Estimates, from a fitted model

# ML-estimated energy gap [eV]
Li₁₀AlH₂₅Ru₃ = 3.34
ZnCrSb₈W₃O₂₅ = 2.46
Cu₅AuS₈ = 1.08
Fe₄WO₉ = 1.97
orthorhombic Rb₂.₀₂Gd₂Cu₁.₉₈Se₅ (space group Pnnm, no. 58) = 1.91
LaSiO₃ = 5.79
CsBeGdS3 (space group Cmcm) = 3.82
K₀.₉₉Li₀.₀₁BO₂ = 5.96
RbInSnSe₄ = 2.02
Cs₂Hf₂NiSe₆ = 0.87
Cu₃PO₄ = 2.36
MgGaAlSe4 = 3.28
Na₁₀MnNb₂GeO₁₂ = 2.71
BaLa2NiO5 = 2.33
KAsS₂ = 2.23
orthorhombic Ag₀.₀₁Li₀.₉₉LaSiS₄ (space group Ama2, no. 40) = 3.73
Sn₀.₀₈Ba₁.₉₂YInTe₅ = 1.30
LuK₂AgBr₆ = 4.06
Li3InSe3 = 2.82
La0.59Lu0.41As = 0.43
Ba₂CuSe₀.₉S₂.₁ = 1.49
Cs₂Te₁₀Pd = 0.67
AlTlTe2 = 1.27
triclinic RbAsS₂ (space group P1, no. 1) = 2.36
Ba2InPSe5 (space group Cmc21) = 2.17
Sr₀.₉Mg₀.₁S = 4.13
LaBr₂.₇Cl₀.₃ = 5.49
AlSb₂Br₂O₁₁ = 4.04
BaSi₂S₅ = 4.23
SrReH9 = 3.73
CsZnP = 1.61
RbS2 = 2.46